Output of a DFT surrogate for materials that may not exist (not simulated directly):

Calculations on tetragonal ThRh2Zn [P4/mmm] with ML-r2SCAN meta-GGA yield a single-crystal elastic constant C44 of 42.5 GPa. With ML-r2SCAN meta-GGA, we obtain for triclinic Ca2As2O6(O2) [P-1] a V/N of 13.7 Å³/atom. With ML-r2SCAN+rVV10, we obtain for GdAlSiSe4 [C2/m] a vibrational free energy F_vib at T = 200 K of 7.3 meV per atom. Calculations on cubic MgZr4Sc4Co7Ir2 [F-43m] with ML-r2SCAN meta-GGA yield a spin polarisation at the Fermi level of 7 %. With ML-r2SCAN meta-GGA, we obtain for La3Ni8In [R3m] an imaginary part of the dielectric function at 633 nm of 23.3. Calculations on monoclinic K2CeY2Te3S3 [P21] with ML-r2SCAN + spin-orbit coupling yield a spin splitting ΔE_VB of 5.24 meV. Calculations on ZnAg4MgS4 [P-3m1] with ML-r2SCAN meta-GGA yield a cohesive energy (E_coh) of 3.16 eV atom⁻¹. With ML-r2SCAN meta-GGA, we obtain for trigonal Zr5Nb14B4N13O4 [P3m1] a cohesive energy (E_coh) of 7.06 eV atom⁻¹. With ML-r2SCAN+rVV10, we obtain for cubic Lu2CdO4 [Fd-3m] a max. phonon frequency of 603 1/cm. With ML-r2SCAN+rVV10 and r2SCAN, we obtain for monoclinic K3Al2As3 [P21/m] a mean polar LO phonon energy of 22.5 meV. With ML-r2SCAN meta-GGA, we obtain for hexagonal ZrCo4B [P6/mmm] an interband contribution to ε_2 at 1.25 eV of 40.9. With ML-r2SCAN meta-GGA, we obtain for cubic ScNbNiPd [P213] a max. phonon frequency of 266 1/cm. With ML-r2SCAN meta-GGA, we obtain for monoclinic Cr2NbS4 [C2/m] a vibrational free energy F_vib at T = 100 K of 43.6 meV per atom. Calculations on orthorhombic AgPd2Ge4 [Cmmm] with ML-r2SCAN meta-GGA yield a lowest volume plasmon energy E_p of 15.3 eV. With ML-r2SCAN shifted to the HSE06 gap, we obtain for Zn2As2O5 [P21/c] a refractive-index anisotropy at 589 nm of 0.085. Calculations on the (11-20) facet of rhombohedral Ga3O3(SbO4) [R3m] (from the bulk band edges) with ML-HSE06 hybrid DFT yield an electron affinity of 5.33 eV. With ML-r2SCAN+rVV10, we obtain for hexagonal Ni3MoN3 [P63/m] an interband contribution to ε_2 at 1.25 eV of 22.6. With ML-r2SCAN+rVV10, we obtain for Ru(0001) deposited on HfSi2(111) (C49 type) (remark: this method failed a lab check) an interfacial work of adhesion (bounded above by 2γ of the metal) of 4.19 J m⁻². Calculations on BaAlSi5O2N7 [P1] with ML-r2SCAN meta-GGA yield a largest squared electromechanical coupling coefficient for thickness vibration of 3.57 %. With ML-r2SCAN meta-GGA, we obtain for Y4ON3 [Pm-3m] (remark: probably metallic, and in good metals electrons carry most of the heat) a theoretical minimum κ_L of 1.58 W/m-K. With ML-r2SCAN meta-GGA, we obtain for monoclinic SrCoInS3 [P21/m] an electron effective mass along c of 4.5 m0. Calculations on monoclinic NpInGe2As3S3 [P21] with ML-r2SCAN + spin-orbit coupling yield a spin-orbit-induced spin splitting in the conduction band of 16.8 meV. Calculations on NaSrRhH6 [F-43m] with ML-r2SCAN + spin-orbit coupling yield a spin-orbit-induced spin splitting in the conduction band of 0.0 meV. Calculations on triclinic Ba9Sr6Pb20O35 [P-1] with ML-r2SCAN shifted to the HSE06 gap yield an ideal solar cell efficiency for a 0.5 μm thick absorber with direct absorption only of 6.7 %.